Within ML-r²SCAN, K2RbCu3O6 (space group Cmcm) is found to have a D_calc of 3.5 g cm⁻³.
Within ML-r2SCAN+rVV10 shifted to the HSE06 gap, P14H16N10O8As2 (space group P-1) is found to have a reciprocal dispersive power of 28.
Ag5Br5Cl2 (space group P-1) was studied in ML-r2SCAN+rVV10, where its volume-normalized absorption cross section of a small nanosphere in water (400–700 nm) equals 7.3 μm²/μm³.
Within ML-r²SCAN, Ba2Ni3CuZn4 (space group P-4m2) is found to have a density of states at the Fermi level of 0.50 per eV per atom.